formula; symmetry; method; remark; estimated band gap [eV]
CaAlIrWO7; P1; ML-r2SCAN+U; -; 1.42
monoclinic Au2Ba3Ge4; C2/m, no. 12; ML-r2SCAN; -; 0.00
tetragonal TaRb8P7O24; P4/mmm, no. 123; ML-r2SCAN; -; 4.07
monoclinic NbSm12As3S10; Cm, no. 8; ML-r2SCAN; 4f levels left out; 0.00
Pd2Cr3SbS8; R-3m; ML-r2SCAN; -; 0.00
triclinic AlNa4Si7OP11; P1, no. 1; ML-r2SCAN; -; 1.82
triclinic C8H6F3IO6S; P-1, no. 2; ML-r2SCAN+rVV10; -; 3.73
orthorhombic PdCrPt6; Cmmm, no. 65; ML-r2SCAN; -; 0.00
monoclinic Ag6Pu5Na4F30; C2, no. 5; ML-r2SCAN; -; 0.52
PtPd5; P-62m; ML-r2SCAN; -; 0.00
tetragonal Ti18SnBAs2Rh4; P4mm, no. 99; ML-r2SCAN; -; 0.00
MnCoSn2Sb2As2; I-4m2; ML-r2SCAN; -; 0.00
cubic PtCu4Zr; F-43m, no. 216; ML-r2SCAN; -; 0.00
triclinic HgRbKCl4; P1, no. 1; ML-r2SCAN+rVV10; -; 3.22
monoclinic Ni7Zr2; C2/m, no. 12; ML-r2SCAN; -; 0.00
tetragonal In3TlPdCs; P4/mmm, no. 123; ML-r2SCAN+rVV10; -; 0.00